ML estimates (not first-principles results):

compound  space group  theory  worst-axis ρ<sub>0λ</sub> [×10⁻¹⁶ Ω m²]
TmMn4Al3Pt8  I41/amd  ML-DFT-r2SCAN  35.7
monoclinic Mg<sub>4</sub>GeTeSe<sub>2</sub>  P2/m, #10  ML-DFT-r2SCAN  240
monoclinic Pd<sub>4</sub>Mn<sub>3</sub>  C2/m, #12  ML-DFT-r2SCAN  29.2
Pd2Pt4Bi  C2/m  ML-DFT-r2SCAN  16.6
hexagonal Ta<sub>4</sub>TiS<sub>8</sub>  P6<sub>3</sub>/mmc, #194  ML-DFT-r2SCAN  167
trigonal TiPa<sub>3</sub>As<sub>2</sub>C<sub>2</sub>  P3m1, #156  ML-DFT-r2SCAN  37.6
TiMn4Cu8  I4/mmm  ML-DFT-r2SCAN  23.8
tetragonal Ba<sub>2</sub>Ge<sub>3</sub>ZnIn<sub>4</sub>  P-4m2, #115  ML-DFT-r2SCAN  162
tetragonal RuV<sub>2</sub>Ti<sub>2</sub>  I4/mmm, #139  ML-DFT-r2SCAN  32.7
monoclinic Au<sub>5</sub>Cu<sub>7</sub>  C2/m, #12  ML-DFT-r2SCAN  10.8
tetragonal Pd<sub>9</sub>CoMg<sub>2</sub>  P4/mmm, #123  ML-DFT-r2SCAN  12.6
Ba2CaAgN  P4/mmm  ML-r²SCAN+rVV10  27.8
tetragonal Ga<sub>2</sub>Si<sub>2</sub>Ir<sub>3</sub>Rh<sub>3</sub>  P4/mmm, #123  ML-DFT-r2SCAN  26.0
Sc2CaPd2  C2/m  ML-DFT-r2SCAN  29.0
monoclinic Ga<sub>3</sub>MnBa<sub>3</sub>  C2/m, #12  ML-DFT-r2SCAN  106
monoclinic Ir<sub>4</sub>Mg<sub>7</sub>Y<sub>3</sub>  C2/m, #12  ML-DFT-r2SCAN  29.3